{"formula": "AgAl2Sn", "sg": "P-6m2", "xc": "ML-r2SCAN meta-GGA", "reflectance (550 nm) [%]": 82.6}
{"formula": "Fe8C3OS3", "sg": "R-3m", "xc": "ML-r2SCAN meta-GGA", "reflectance (550 nm) [%]": 45.8}
{"formula": "TiNiIn", "sg": "P-62m", "xc": "ML-r2SCAN meta-GGA", "reflectance (550 nm) [%]": 55.2}
{"formula": "ScHf2Si", "sg": "Cmcm", "xc": "ML-r2SCAN meta-GGA", "reflectance (550 nm) [%]": 50.9}
{"formula": "CaPd5Pt2", "sg": "Immm", "xc": "ML-r2SCAN meta-GGA", "reflectance (550 nm) [%]": 62.4}
{"formula": "IrPtZnFe", "sg": "P4mm", "xc": "ML-r2SCAN meta-GGA", "reflectance (550 nm) [%]": 58.8}
{"formula": "Sr12Ga6Sn", "sg": "Im-3", "xc": "ML-r2SCAN meta-GGA", "reflectance (550 nm) [%]": 51.7}
{"formula": "BaLaBr2Ge2", "sg": "P-3m1", "xc": "ML-r2SCAN meta-GGA", "reflectance (550 nm) [%]": 31.6}